Estimates from a network trained on simulations.

trigonal CrBaKCl6 (P-31c, No. 163) was studied in ML-r2SCAN+U+rVV10, where its VB1–VB2 splitting in the spin channel of the VBM equals 0.00 eV.
Al2Fe2I5F5 (Pmmn) was studied in ML-r2SCAN+U, where its VB1–VB2 splitting in the spin channel of the VBM equals 0.02 eV.
Pb2Cu3O2(CO3)2(SeO3)2 (P-1) was studied in ML-r2SCAN+rVV10, where its VB1–VB2 splitting in the spin channel of the VBM equals 0.03 eV.
Within ML-r2SCAN+U, orthorhombic NiSr2PbO5 (Immm, No. 71) is found to have a VB1–VB2 splitting in the spin channel of the VBM of 0.36 eV.
Cs2MoBr4Cl2 (C2/m) was studied in ML-r2SCAN+U+rVV10, where its VB1–VB2 splitting in the spin channel of the VBM equals 0.06 eV.
Within ML-r2SCAN+rVV10, Li2RuCl6 (R-3) is found to have a VB1–VB2 splitting in the spin channel of the VBM of 0.56 eV.
monoclinic Cu2YSrHgTlO7 (Pm, No. 6) was studied in ML-r2SCAN, where its VB1–VB2 splitting in the spin channel of the VBM equals 0.06 eV.
Within ML-r2SCAN+U, rhombohedral SrNiC2O6 (R-3, No. 148) is found to have a VB1–VB2 splitting in the spin channel of the VBM of 0.11 eV.
rhombohedral CrLa3O6 (R-3, No. 148) was studied in ML-r2SCAN+U, where its VB1–VB2 splitting in the spin channel of the VBM equals 0.01 eV.
Within ML-r2SCAN, RbNaPuO4 (Cmcm) is found to have a VB1–VB2 splitting in the spin channel of the VBM of 0.38 eV.
triclinic MnN2F4 (P-1, No. 2) was studied in ML-r2SCAN+U+rVV10, where its VB1–VB2 splitting in the spin channel of the VBM equals 0.26 eV.
triclinic V3BiAs6O24 (P1, No. 1) was studied in ML-r2SCAN, where its VB1–VB2 splitting in the spin channel of the VBM equals 0.04 eV.
orthorhombic MnSr2P2 (Ibam, No. 72) was studied in ML-r2SCAN, where its VB1–VB2 splitting in the spin channel of the VBM equals 0.00 eV.
orthorhombic MnHfCaSi3O10 (Pmm2, No. 25) was studied in ML-r2SCAN+U, where its VB1–VB2 splitting in the spin channel of the VBM equals 0.01 eV.
Within ML-r2SCAN, triclinic LiPuO6N (P-1, No. 2) is found to have a VB1–VB2 splitting in the spin channel of the VBM of 0.04 eV.
Within ML-r2SCAN+U, rhombohedral Re2Co3Fe3S8O32 (R-3, No. 148) is found to have a VB1–VB2 splitting in the spin channel of the VBM of 0.03 eV.
Within ML-r2SCAN+rVV10, monoclinic Ge6H4F2MnN2 (Pm, No. 6) is found to have a VB1–VB2 splitting in the spin channel of the VBM of 0.16 eV.
tetragonal FeBaAgF6 (P42nm, No. 102) was studied in ML-r2SCAN+U, where its VB1–VB2 splitting in the spin channel of the VBM equals 0.00 eV.
Na5NpSe5 (C2/m) was studied in ML-r2SCAN, where its VB1–VB2 splitting in the spin channel of the VBM equals 0.06 eV.
Within ML-r2SCAN+U, monoclinic VTiSr2O6 (C2/m, No. 12) is found to have a VB1–VB2 splitting in the spin channel of the VBM of 1.27 eV.
rhombohedral Pt3NiHgO8 (R-3m, No. 166) was studied in ML-r2SCAN+U, where its VB1–VB2 splitting in the spin channel of the VBM equals 0.05 eV.
Within ML-r2SCAN, Mg2FeNiSe4O12 (Pm) is found to have a VB1–VB2 splitting in the spin channel of the VBM of 0.73 eV.
Within ML-r2SCAN+U, monoclinic Ti2CoBaO6 (C2/c, No. 15) is found to have a VB1–VB2 splitting in the spin channel of the VBM of 0.01 eV.
orthorhombic GaCo2BiO5 (Pbca, No. 61) was studied in ML-r2SCAN+U, where its VB1–VB2 splitting in the spin channel of the VBM equals 0.00 eV.
Within ML-r2SCAN+U, monoclinic Rb2MnSO4F3 (P21/c, No. 14) is found to have a VB1–VB2 splitting in the spin channel of the VBM of 0.01 eV.
orthorhombic MnSrBaSe3 (Cmcm, No. 63) was studied in ML-r2SCAN+rVV10, where its VB1–VB2 splitting in the spin channel of the VBM equals 0.01 eV.
CsCoHAs3O10 (C2) was studied in ML-r2SCAN+U, where its VB1–VB2 splitting in the spin channel of the VBM equals 0.06 eV.
trigonal IrAgCs2Cl6 (P-3m1, No. 164) was studied in ML-r2SCAN+rVV10, where its VB1–VB2 splitting in the spin channel of the VBM equals 0.00 eV.
cubic CrInRb2Cl6 (Fm-3m, No. 225) was studied in ML-r2SCAN+U+rVV10, where its VB1–VB2 splitting in the spin channel of the VBM equals 0.89 eV.
triclinic MoMnLi3P2O10 (P-1, No. 2) was studied in ML-r2SCAN+U, where its VB1–VB2 splitting in the spin channel of the VBM equals 0.13 eV.
Within ML-r2SCAN+rVV10, Cs4CoSb2 (Cmcm) is found to have a VB1–VB2 splitting in the spin channel of the VBM of 0.01 eV.
triclinic CoH24C20Br2N14Cl2 (P-1, No. 2) was studied in ML-r2SCAN+rVV10, where its VB1–VB2 splitting in the spin channel of the VBM equals 0.09 eV.